Estimates, from a fitted model

For each compound: ML-estimated C11 [GPa]; ML-estimated fusion temperature [K]; ML-estimated Debye temperature [kelvins]
MgN2 (#92) 126 1100 555
Ca1.96Cd0.04FN 139 1817 491
SmP2Pt3 231 1645 248
Ge0.9977Au0.0023 116 975 353
RbClO2 29.4 523 187
HfB0.0094C0.9306 509 4117 571
ZrAg0.564C0.376 (#225) 211 1824 287
HoAl8Mn4 232 1538 494
B5.7Dy0.4Y0.6 (Pm-3m) 451 2690 696
Sr0.95Eu0.05 17.7 958 137
Se0.98S0.02 18.5 463 149
AsGaSe4 37.3 846 184
ReCl2 66 826 171
In0.92Al0.08 52 410 125